Sr₃YAg₄ (space group #123)
functional: ML-r2SCAN meta-GGA
widest phonon gap: 3 cm-1

DyCuOSe (space group #129)
functional: ML-r²SCAN+rVV10 shifted to the HSE06 gap
onset of direct absorption at 10 per μm: 3.44 eV

Sr₂YPt₆ (space group #191)
functional: ML-r2SCAN meta-GGA
universal anisotropy index: 0.91

Sc2AlN3 (space group C2/m)
functional: ML-r2SCAN meta-GGA
hole Frohlich coupling: 0.99

GdTiGa2Ge2Os4 (space group I4/mmm)
functional: ML-r2SCAN meta-GGA
resistivity times mean free path along worst axis: 37.9 ×10⁻¹⁶ Ω m²

CoPd₉Ga₂ (space group #123)
functional: ML-r2SCAN meta-GGA
Poisson ratio: 0.375

Ca₂AlPd₃Sb₄ (space group #115)
functional: ML-r2SCAN meta-GGA
elastic constant (C33): 116 GPa

Ca₇Zr(BO₃)₆ (space group #148)
functional: ML-r²SCAN shifted to the HSE06 gap
Abbe number: 54.9

SrGd₂PtO₆ (space group #14)
functional: ML-r2SCAN meta-GGA
minimum lattice thermal conductivity: 0.95 W/(m K)

La₂Rh₉Al₁₆ (space group #71)
functional: ML-r2SCAN meta-GGA
sunlight absorbed by an opaque piece: 41.8 %

YBi₃O₆ (space group #148)
functional: ML-r2SCAN meta-GGA
estimated least direct gap with spin-orbit coupling: 2.66 eV

SiH₄N₃Rb (space group #62)
functional: ML-r²SCAN+SOC
valence spin splitting coefficient α: 0.0000 eV Å

LaRuPdP2 (space group P4/nmm)
functional: ML-r2SCAN meta-GGA
hydrostatic bulk modulus: 151 GPa

YbMn₂Ge₂ (space group #139)
functional: ML-r2SCAN meta-GGA
hydrostatic bulk modulus: 71 GPa

LaPt₃As (space group #63)
functional: ML-r2SCAN meta-GGA
interband ε2 (3 eV): 13.5

AmZr₃Fe₅P₅ (space group #152)
functional: ML-r2SCAN meta-GGA
mean sound speed: 3.67 km/s